Formula & Space group & Method & Mean linear CTE at 300 K [10⁻⁶/K] \\
\hline
tetragonal CaGeAs2 & #122 & ML-DFT (r2SCAN) & 11.5 \\